Compound, Symmetry, System, Functional, Result
orthorhombic AsF6SnTl, Immm, -, ML-r²SCAN+rVV10, effective mass of a hole (m*_h) 1.5 m₀
Ta4ZnB, P4/nbm, "Ta and B on each other's sites, charge: 0", ML-r2SCAN, swap energy ΔE_swap for two nearby atoms 4.4 eV